Read every value below as a machine-learned estimate of what the stated method would give, not as a calculation or measurement. Some random noise has been added.

Modelling the Cu(111)/Al₂O₃(0001) (corundum type) stack with H at a dose of 8.9e14 cm^-2 between the layers (remark: this method failed a lab check: a work of adhesion's change between two substrates) with estimated r²SCAN+rVV10, one finds that the interfacial work of separation is about 0.9 J m-2.
Modelling the Pt–Cu complex (Pt$_{\mathrm{i}}$–Cu$_{\mathrm{Ga}}$) in CuAu-type InGaAs$_2$ (ordered alloy phase) with estimated HSE, one finds that the E$_b$ for neutral pair from neutral constituents (energy released on pairing) is 1.0 eV.
In the estimated r²SCAN+rVV10 description of Ti(0001) on rhombohedral trifluoride-structured AlF₃(101̄0) with 13.3 atoms/nm² of Cl between them (remark: this method failed a lab check: a work of adhesion's change between two substrates), the relaxed interfacial work of separation is 0.4 J m-2.
Based on estimated r²SCAN, the relaxed interfacial work of separation for the K(110)/TiAl-ended antiperovskite-structured Ti₃AlC(001) stack with 2.2 atoms/nm² of C between the layers (remark: not checked against measurements) is estimated at 0.7 J m-2.
The estimated r²SCAN value of the work of adhesion (energy per area to part the interface into relaxed surfaces, leaving the impurity where the energy is lower) for an overlayer of Cu(001) on HfO₂(110) (polar orthorhombic hafnia type) with Al at a dose of 5.5e14 cm^-2 at the buried interface (remark: not checked against measurements) is 2.53 J m-2.
For an Ag–Ag defect pair (AgGe–AgGe) in Ge (germanium), the binding energy (positive if they attract) (between neutral defects) expected from estimated HSE is 0.50 eV.
Question: For an overlayer of Ni(111) on rutile-structured IrO₂(110) with S at a dose of 1.1e15 cm^-2 at the buried interface (remark: not checked against measurements), what is the relaxed work of separation (cost per unit area of detaching the film, with the impurity on the more favourable face) in estimated r²SCAN? Answer: 0.9 J m-2.
Estimated HSE binding energy E$_b$ for neutral defects (positive = bound) for the $\mathrm{N_{i}}$–$\mathrm{O_{i}}$ center in zircon-type ZrSiO$_4$: about 2.3 eV.
With exchange and correlation described by estimated r²SCAN, the relaxed interfacial work of separation for an overlayer of Li(110) on TaN-ended ε-Fe2N-structured Ta₂N(1̄21̄1) with a sheet density of 3.9e14 Cl atoms per cm² at the buried interface (remark: not checked against measurements) is 1.7 J m-2.
Within the estimated r²SCAN approximation, the segregation energy (energy change on moving the dopant from inside the semiconductor to its most stable interface site) for an interface between V₃Ge and Ge(110) containing S on the Ge sublattice (remark: an idealized interface) takes the value -3.1 eV.
The estimated r²SCAN functional places the work of separation for ζ-Fe2N-structured Mo₂C(111) covered first with 1/2 ML of N and then with Re(0001) (remark: not checked against measurements) at 2.68 J m-2.
In the estimated HSE description of a defect pair of a zirconium dopant on an yttrium site and an indium dopant on an yttrium site (Zr_Y–In_Y) in cubic yttrium(III) oxide (Ia-3, cubic), the association energy (energy cost of separating the pair) for neutral defects is 0.92 eV.
The estimated HSE data give the binding energy of the added interstitial for an interstitial C atom held at a dopant-vacancy complex of composition Mg2V in diamond-cubic Ge (Fd-3m) (remark: all defects neutral) as 3.7 eV.
For the bulk-to-interface segregation energy of P substituting for Si at the interface between IrGe and SiGe(110) (remark: an idealized interface), estimated r²SCAN yields -1.2 eV.
Property: interfacial dopant segregation energy; system: As substituting for Ge at the interface that Ge(100) forms with Nb₃Au₂ (remark: an idealized interface); estimated r²SCAN value: -1.5 eV.
Q: What is the estimated HSE E$_{b}$ (neutral defects, positive if bound) for interstitial Cu next to interstitial Ni in monoclinic HfO2 (P21/c)? A: 0.28 eV.
